Output of a DFT surrogate for materials that may not exist (not simulated directly)

A (110)-oriented surface of VIrO4 [I4/m] (from the bulk band edges) was studied in ML-r2SCAN meta-GGA, where its IP equals 6.09 eV.

A (001)-oriented surface of SnMgAsP [I212121] (from the bulk band edges) was studied in ML-HSE06 hybrid DFT, where its IP equals 5.64 eV.

Within ML-HSE06 hybrid DFT, a (100)-oriented surface of CoErO3 [Pnma] (from the bulk band edges) (remark: 4f levels left out) is found to have an IP of 7.41 eV.

A (10-4)-oriented surface of CrS2F2 [P21/c] (from the bulk band edges) was studied in ML-HSE06 hybrid DFT, where its IP equals 6.59 eV.

A (001)-oriented surface of AlAcN2 [Pmmn] (from the bulk band edges) was studied in ML-r2SCAN meta-GGA, where its IP equals 2.27 eV.

Within ML-HSE06 hybrid DFT, a (110)-oriented surface of NiMg2O4 [Imma] (from the bulk band edges) is found to have an IP of 6.50 eV.

A (110)-oriented surface of Cd2Ba3O8 [P-4] (from the bulk band edges) was studied in ML-r²SCAN+U, where its IP equals 3.90 eV.

Within ML-r²SCAN+rVV10, the (102) surface of CdSiSb2 [I-42d] (from the bulk band edges) is found to have an IP of 4.66 eV.

Within ML-HSE06 hybrid DFT, the (0001) surface of LiCaAs [P-62m] (from the bulk band edges) is found to have an IP of 2.45 eV.

A (10-12)-oriented surface of TaSnCoO6 [P-31c] (from the bulk band edges) was studied in ML-r2SCAN meta-GGA, where its IP equals 7.54 eV.

A (11-20)-oriented surface of InYSe2 [R3m] (from the bulk band edges) was studied in ML-HSE06 hybrid DFT, where its IP equals 4.03 eV.

Within ML-HSE06 hybrid DFT, a (321)-oriented surface of ordered ZnSe0.5S0.5 [I-42d] (from the bulk band edges) is found to have an IP of 6.50 eV.

Within ML-HSE06 hybrid DFT, a (11-1)-oriented surface of As5O6 [C2/m] (from the bulk band edges) is found to have an IP of 5.82 eV.

Within ML-HSE06 hybrid DFT, a (110)-oriented surface of TaAuO4 [P42/mcm] (from the bulk band edges) is found to have an IP of 8.39 eV.

A (102)-oriented surface of ZnMnSiSO7 [I-42m] (from the bulk band edges) was studied in ML-r²SCAN+U, where its IP equals 7.22 eV.

Within ML-r2SCAN meta-GGA, the (101) surface of SrCu2O2 [I41/amd] (from the bulk band edges) is found to have an IP of 3.09 eV.

Within ML-r2SCAN meta-GGA, a (101)-oriented surface of Mg4Li4H7I7 [I4/mcm] (from the bulk band edges) is found to have an IP of 6.11 eV.

Within ML-HSE06 hybrid DFT, a (001)-oriented surface of Am2Mg3O6 [I4/mmm] (from the bulk band edges) is found to have an IP of 4.76 eV.

Within ML-HSE06 hybrid DFT, a (101)-oriented surface of CrNiO4 [P2/c] (from the bulk band edges) is found to have an IP of 8.16 eV.

Within ML-HSE06 hybrid DFT, a (111)-oriented surface of CoIn2F8 [C2/m] (from the bulk band edges) is found to have an IP of 8.11 eV.

Within ML-r2SCAN meta-GGA, the (001) surface of CaP4 [P21/c] (from the bulk band edges) is found to have an IP of 3.81 eV.

Within ML-HSE06 hybrid DFT, a (101)-oriented surface of Bi2Ni2ZrZn [I-42d] (from the bulk band edges) is found to have an IP of 4.15 eV.

Within ML-r²SCAN+U, a (011)-oriented surface of KMgFeP2O8 [P21/c] (from the bulk band edges) is found to have an IP of 7.04 eV.

A (101)-oriented surface of SnZn2S4 [Imma] (from the bulk band edges) was studied in ML-r2SCAN meta-GGA, where its IP equals 5.60 eV.

A (100)-oriented surface of Na4SO5 [C2/c] (from the bulk band edges) was studied in ML-r2SCAN meta-GGA, where its IP equals 4.21 eV.

A (210)-oriented surface of AlGdO3 [Pnma] (from the bulk band edges) was studied in ML-r2SCAN meta-GGA, where its IP equals 7.09 eV.

The (101) surface of Sr2NiO3 [Pnma] (from the bulk band edges) was studied in ML-HSE06 hybrid DFT, where its IP equals 4.07 eV.

A (100)-oriented surface of half-Heusler SnPtZr (from the bulk band edges) was studied in ML-r2SCAN meta-GGA, where its IP equals 4.68 eV.

Within ML-r2SCAN meta-GGA, a (105)-oriented surface of Al2Ba3O6 [I4/mmm] (from the bulk band edges) is found to have an IP of 3.75 eV.

The (001) surface of RbTeF5 [Pnma] (from the bulk band edges) was studied in ML-r2SCAN meta-GGA, where its IP equals 7.59 eV.

Within ML-r²SCAN+U, a (10-1)-oriented surface of Fe2O9Te2 [C2/m] (from the bulk band edges) is found to have an IP of 7.67 eV.

The (001) surface of LaYTe3 [Pnma] (from the bulk band edges) was studied in ML-HSE06 hybrid DFT, where its IP equals 4.69 eV.